Surrogate-model predictions for materials that may not exist (not simulated directly):

Al(110)/WSSe monolayer (Se side down)
functional: ML-r2SCAN+rVV10
unrelaxed interfacial cleavage energy: 0.48 J/m2

HfTe2/ZrS3 monolayer
functional: ML-r2SCAN+rVV10
unrelaxed interfacial cleavage energy: 0.26 J/m2

NiAl(110)/SnSe2 monolayer
functional: ML-r2SCAN+rVV10
unrelaxed interfacial cleavage energy: 4.49 J/m2

monolayer WSi2N4 on Ti3C2Cl2
functional: ML-r2SCAN+rVV10
unrelaxed interfacial cleavage energy: 0.30 J/m2

Td-MoTe2/α-In2Se3 monolayer (tetrahedral In down)
functional: ML-r2SCAN+rVV10
unrelaxed interfacial cleavage energy: 0.24 J/m2

monolayer GaTe on Rh(110)
functional: ML-r2SCAN+rVV10
unrelaxed interfacial cleavage energy: 1.67 J/m2

monolayer MoSSe (S side down) on Rh(111)
functional: ML-r2SCAN+rVV10
unrelaxed interfacial cleavage energy: 1.65 J/m2

monolayer SnO on TiC(100)
functional: ML-r2SCAN+rVV10
unrelaxed interfacial cleavage energy: 0.77 J/m2